ML estimates (not calculations)

According to ML-DFT (r2SCAN), Ba2Sc6Si3I10 (R3) has an estimated band gap of 0.32 eV.